Surrogate-model predictions.

ML-r²SCAN run on Al5CuRh4Sc3W (No. 66) finished: width of hyperbolic range = 0.000 eV
ML-r²SCAN run on Ca3Pd8P3 (C2/m) finished: width of hyperbolic range = 0.000 eV
ML-r²SCAN run on Au2Ni2Zn15 (No. 166) finished: width of hyperbolic range = 0.000 eV
ML-r²SCAN run on Cr5PbS8 (No. 12) finished: width of hyperbolic range = 0.017 eV